Estimates, from a fitted model

For each compound: ML-estimated average volume per atom [Å³]; ML-estimated thermal conductivity [W/(m K)]; ML-estimated bulk modulus K [GPa]; ML-estimated Debye θ [K]
PdMnCO3F2: 12.39 2.76 56 318
BaMgTi₂O₆: 11.74 2.85 125 482
K2EuHg2C8N8: 21.1 1.83 17.5 152
CaCd₃H₆Cl₂O₆: 12.39 1.58 46.5 293
W3H9I3N4O4 [P21/c]: 15.44 2.02 17.2 192
Fe₃Ga₂HO₈: 10.01 5.9 184 553
Tm₂CdSi₂: 20.6 17.7 91 331
Ca₂I₂ClO₆: 17.24 1.28 40.8 264
H₅Si₆ClTe₂: 20.2 2.77 18.5 234
Mg2Co12Bi7: 16.43 5.5 116 236
Na4Ti3Ga3ClO12: 14.85 2.23 69 409
Cs₅Ge₆CuSe₂₇: 31.1 0.62 15.4 153
LiF₆C₄P₂Cl: 15.67 1.62 8.5 193
Cs₄CdBr₆: 40.3 0.391 12.2 114
BaO9Sb7: 18.45 1.86 39.6 257
Mo₁₀O₂₉: 12.88 6.9 49.5 415
Cs₂FeO₂ [P2₁/c]: 23.7 1.09 29.6 177
CaO₂: 12.15 5.5 109 556
Sb₂Te₁.₀₃Se₁.₉₇: 28.6 0.89 39.6 184
VGa₀.₁Si₁.₉: 13.02 13.1 163 726
AsH9C3SCl4: 14.40 1.26 8.5 200
AlAgI₄O₁₂ [P1̄]: 14.75 1.05 38.3 253
Sr₂TiSe₂IO₇F: 16.67 1.07 49.9 293
Ba(CdSi)₂: 23.8 17.0 52 284
CuBiSeCl₂: 23.1 0.82 41.2 192
Rb₂RuF₆: 16.58 1.27 23.9 221
K₂MnH₃SO₄: 13.76 1.25 32.3 313
ordered Na₁.₅Li₁.₅YF₆: 12.27 1.90 52 414
Dy2HgO4: 14.94 2.66 122 275
Cs₂BaNb₂O₇: 17.25 1.10 63 297
NdGe₂Li₂: 18.93 18.6 59 357
C₈H₆S₃OCl: 12.86 2.36 10.6 233